Estimates for ideal, clean interfaces

ML-predicted r²SCAN+rVV10 predicts that a Fe(110)/MoN-terminated MoN(112̄0) stack (remark: this method has passed no lab check, and failed one on pairs that react) has a work of separation of 3.8 J/m².
ML-predicted r²SCAN+rVV10 predicts that the hexagonal NiAs(101̄0)/C15 PrMg₂(110) interface has a work of separation of 2.7 J/m².